At the ML-r²SCAN level, AgGeAuO4 (Imma, orthorhombic) shows an effective mass of holes of 2.55 mₑ.